Estimated by a model fitted to DFT

a Ni(111) coating on α-MoB-type MoB(110) was studied in ML-predicted r2SCAN+rVV10 (remark: this method has passed no lab check, and failed one on pairs that react), where its work of separation equals 4.25 J/m². Within ML-predicted r2SCAN+rVV10, the PrHg(111)/Ti(0001) interface is found to have a work of separation of 2.61 J/m². Within ML-predicted r2SCAN+rVV10, P-4m2 InGaAs2(112) [zincblende (110)] on P63/mmc InGaO3(0001) is found to have a work of separation of 1.4 J/m². the NbIr3(110)/AlInN2(110) [wurtzite (10-10)] interface was studied in ML-predicted r2SCAN+rVV10 (remark: this method failed a lab check: work of separation), where its work of separation equals 3.36 J/m². the CdCN2(01-12)/Sr2SnS4(100) interface was studied in ML-predicted r2SCAN+rVV10, where its work of separation equals 0.58 J/m². the Al(110)/SrHg(110) interface was studied in ML-predicted r2SCAN+rVV10, where its work of separation equals 1.74 J/m². the Ni3Ge(111)/Sr4P2O(110) interface was studied in ML-predicted r2SCAN+rVV10 (remark: this method failed a lab check: work of separation), where its work of separation equals 0.9 J/m². the Ti5Se4(100)/Ni3Ge(110) interface was studied in ML-predicted r2SCAN+rVV10, where its work of separation equals 2.03 J/m². Within ML-predicted r2SCAN+rVV10, the TiSi2(010) [Cmcm]/CdZnTe2(112) [zincblende (110)] interface (remark: this method failed a lab check: work of separation) is found to have a work of separation of 1.21 J/m². Within ML-predicted r2SCAN+rVV10, the ZrN(100)/TiSb2(101) interface is found to have a work of separation of 1.74 J/m². Fd-3m PrPt2(100) on Pm-3m FeCo(110) was studied in ML-predicted r2SCAN+rVV10, where its work of separation equals 3.53 J/m². Within ML-predicted r2SCAN+rVV10, the Ti3AlN(100)/Rb2O(111) interface (remark: this method failed a lab check: work of separation) is found to have a work of separation of 0.43 J/m².